Estimates, from a fitted model

For each compound: ML-estimated band gap [eV]; ML-estimated average volume per atom [Å³]
VAs0.25P0.75Se is 0.31 16.45
La2V0.99Bi0.01NiO6 is 0.47 11.97
Sr2SiSe4 [P21] is 3.0 27.9
Tl0.98Na0.02Cr5S8 is 1.0 18.13
Sc2PdO3F2 [P31m] is 2.3 12.03
Mg0.2Mn0.8GeN2 is 2.8 12.09
In1.8Fe0.2O3 [R-3c] is 2.9 12.37
PdN2O6 [Pbca] is 2.3 12.72
CdBaSe2 is 2.3 29.9
ZrHf2Se0.02S5.98 is 1.7 22.5
O0.2S0.8 is 2.7 23.2
Fe0.8Bi0.2ClO is 2.1 18.07
Al2SeI2O11 is 4.5 13.72
BiZrSCl5 is 2.6 27.4
Cd3AsS4Br is 2.5 24.0
SrO0.25S0.75 [Fm-3m] is 4.0 24.6